According to ML-r2SCAN with HSE06 band edges, a substitutional Na impurity at the Mg site in kesterite copper magnesium tin selenide (in the growth that favours it most) (remark: further charges may be stable) has a formation energy with Fermi level in mid gap of 0.7 eV.

According to ML-r2SCAN with HSE06 band edges, Pd₂Ga on a β-Ga₂O₃(010) substrate (remark: this method failed a lab check) has an electron barrier of 1.0 eV.

According to ML-r²SCAN, La₃Ag₂Zn₃ (Cmcm) has a plasma frequency of 2.6 eV.

At the ML-HSE06 level, N on O's site in Ba2OTe (P4/nmm) (remark: further charges may be stable) shows a transition level above valence band (+1/0) of 0.7 eV.

According to ML-HSE06, a substitutional Ni impurity at the Mg site in Mg₂InPN₄ (Pmn2₁) (remark: further charges may be stable) has a transition level above valence band (+1/0) of 0.6 eV.

According to ML-r²SCAN, Ni4Sr5Nb (C2/m) has an estimated band gap of 0.0 eV.

According to ML-r²SCAN, La3Zr on amorphous Al2O3 with 4.5 O/nm² between them (remark: a learned potential made the glass; this method failed a lab check) has an effective work function of 3.2 eV.

According to ML-r2SCAN+rVV10, the (010) surface of Li4CuS7 (Cm) has a surface energy of 0.4 J/m².

According to ML-HSE06 + SOC, the Ga₀.₈₇₅In₀.₁₂₅As–Ga₀.₂₅In₀.₇₅P heterointerface grown on GaAs(001) (remark: this method failed a lab check) has a hole barrier from the first layer into the second of 0.4 eV.

According to ML-HSE06, Ta6O10N10F2 (P21/c) has a hole mass of 5 m_e.

According to ML-HSE06, Sn vacancy in CaSnAs2 (I-42d) (remark: further charges may be stable) has a transition level above valence band (+1/0) of 0.3 eV.

At the ML-r2SCAN+rVV10 level, a bilayer of ZrTeSe₄ (remark: this method failed a lab check) shows a work of separation of 0.27 J/m².

At the ML-r²SCAN level, BeZrAs₂ (I-42d) (remark: without LO-TO splitting) shows a highest zone-center phonon of 493 cm⁻¹.

According to ML-r2SCAN+rVV10 with HSE06 band edges, Y₂O₃(110) covered by NiAl(110) has an electron barrier of 2.1 eV.

At the ML-r²SCAN level, amorphous Si₂₁.₅Y₈.₉Ta₃.₈O₆₅.₈ (remark: a learned potential made the glass) shows a formation energy of -3.1 eV/atom.

At the ML-r²SCAN level, crystalline Ta₃PdN₄/a-HfSiO₄ (remark: a learned potential made the glass; this method failed a lab check) shows an effective work function of 5.1 eV.

At the ML-r2SCAN+rVV10 level, ZnSn2Sb (Pmma) shows a shear modulus of 23 GPa.

At the ML-HSE06 level, Cs₃Ge₂Br₃F₄ (P2₁/c) shows an estimated band gap of 4.3 eV.

According to ML-r2SCAN+rVV10 with HSE06 band edges, Fm-3m NaBr(100) on Pmc21 AlGaN2(100) [wurtzite (11-20)] has a valence offset (film less substrate) of -1.5 eV.

According to ML-r2SCAN+rVV10, amorphous B₁₇Al₁₅.₅Nb₅.₃O₆₂.₁ (remark: a learned potential made the glass) has a density of 2.9 g/cm³.

According to an ML model of a learned potential, amorphous Si15Ge8Te49Se28 has a density of 4.4 g/cm³.

At the ML-r²SCAN level, NaLa4Sc2N9 (P2) shows an electron effective mass of 1.2 electron masses.

According to ML-r2SCAN+rVV10, CsRbPtI4 (Pmmm) has an electron effective mass of 0.6 electron masses.

According to ML-r2SCAN+rVV10, the V₂AlC(0001) [P6₃/mmc]/LaOF(001) [P4/nmm] interface (remark: this method failed a lab check) has a work of separation of 1.6 J/m².

At the ML-r²SCAN level, the (101) surface of Mn4Al3Zn3Ir4 (P4/mmm) shows a surface energy of 1.9 J/m².

At the ML-r²SCAN level, Fe₂Te (P6₃/mmc) shows an estimated band gap of 0.0 eV.

According to ML-r2SCAN+rVV10 with HSE06 band edges, Al₄CO₄(010) [Cmc2₁] on an AlInAs₂(100) [P-4m2] [zincblende (110)] substrate has a valence offset (film less substrate) of -2.7 eV.

At the ML-r²SCAN level, a Cu₃AlTe₄(321) slab (P-43m) shows a work function of 5.2 eV.

According to ML-r2SCAN+rVV10, a Ba₂SnP₂(010) slab (P2₁/c) (from the bulk band edges) has an ionization energy of 2.9 eV.

At the ML-r2SCAN+rVV10 with HSE06 band edges level, La(001) on Y2Si2O7(111) (thortveitite structure) shows an electron barrier of 1.4 eV.

At the ML-r2SCAN+rVV10 level, amorphous C71Ni29 at 2.462 g/cm³ (remark: a learned potential made the glass) shows a formation energy of 0.5 eV/atom.

At the ML-r²SCAN level, crystalline W₃SrC₄/a-SiO₂ (remark: a learned potential made the glass; this method failed a lab check) shows an effective work function of 3.4 eV.